Surrogate-model predictions

| Formula | Method | Work of separation [J m⁻²] |
|---|---|---|
| P6322 Ni3N(0001) on Cmmm Ta5B6(010) | ML-predicted r2SCAN+rVV10 | 6.2 |